Mg2Co3Sn [No. 166] / ML-r2SCAN / E_f 0.0 eV atom⁻¹